Q: What does ML-r²SCAN give for the crystalline LaZr/Al2O3 interface (remark: a learned potential made the glass)?
A: The unrelaxed work of separation is 3.41 J/m².

Task: estimate the ML-r²SCAN result for the Mo3Ru/SiO2 interface (remark: a learned potential made the glass).
Answer: unrelaxed work of separation 1.61 J/m²

Q: What does ML-r²SCAN give for Lu3In on amorphous HfO2 (remark: a learned potential made the glass)?
A: The unrelaxed work of separation is 3.72 J/m².

Q: What does ML-r²SCAN give for crystalline TaWN2 on amorphous HfO2 with 7 O/nm² between them (remark: a learned potential made the glass)?
A: The unrelaxed work of separation is 4.32 J/m².

Q: What does ML-r²SCAN give for the Ti3In/Al2O3 interface, with 2 O/nm² at the interface (remark: a learned potential made the glass)?
A: The unrelaxed work of separation is 2.43 J/m².

Q: What does ML-r²SCAN give for the MoSc/SiO2 interface (remark: a learned potential made the glass)?
A: The unrelaxed work of separation is 3.20 J/m².

Q: What does ML-r²SCAN give for largely disordered PtTi on amorphous SiO2 (remark: a learned potential made the glass)?
A: The unrelaxed work of separation is 2.62 J/m².

Task: estimate the ML-r²SCAN result for the W3Cd/ZrO2 interface (remark: a learned potential made the glass).
Answer: unrelaxed work of separation 1.36 J/m²

Task: estimate the ML-r²SCAN result for the largely disordered Tl3Ti/Al2O3 interface, with 4.5 O/nm² at the interface (remark: a learned potential made the glass).
Answer: unrelaxed work of separation 2.17 J/m²

Task: estimate the ML-r²SCAN result for CaRu on amorphous HfO2 with 7 O/nm² between them (remark: a learned potential made the glass).
Answer: unrelaxed work of separation 3.00 J/m²

Task: estimate the ML-r²SCAN result for crystalline W3NiN4 on amorphous ZrO2 with 2 O/nm² between them (remark: a learned potential made the glass).
Answer: unrelaxed work of separation 3.34 J/m²

Task: estimate the ML-r²SCAN result for largely disordered MgZn on amorphous HfO2 (remark: a learned potential made the glass).
Answer: unrelaxed work of separation 2.31 J/m²